formula; symmetry; case; method; remark; result
Y2Ir3Si5; Cmc21; -; ML-r²SCAN; -; electronic density of states at the Fermi level N(E_F) 0.316 per eV per atom
yttrium manganese iron oxide Y2MnFeO6; P2_1/c, no. 14; -; ML-r²SCAN; -; V/N 11.2 Å³ per atom
titanium molybdenum sulfide TiMoS4; Cmm2, no. 35; -; ML-r2SCAN+rVV10; -; lowest free-carrier plasma energy 0.26 eV
strontium stannate; Pnma, no. 62; La_Sr center; ML-DD-RSH-CAM; further charges may be stable; donor ionization energy (0/+) 0.28 eV
Y5Al4; P63/mcm; -; ML-r²SCAN; -; lowest bare plasma energy over all polarisations 1.69 eV
aluminum zirconium oxide Al2ZrO5; Cmcm, no. 63; (011) facet; ML-r²SCAN; -; direction-averaged surface stress (tensile positive) 2.23 N/m
TiMg3Sr2K4Cl18; R-3, no. 148; -; ML-r2SCAN+rVV10; -; predicted minimum direct band gap with spin-orbit coupling 2.24 eV
bismuth niobium sulfide BiNb2S4; C2/m, no. 12; -; ML-r2SCAN+rVV10; -; electronic density of states at the Fermi level N(E_F) 0.329 per eV per atom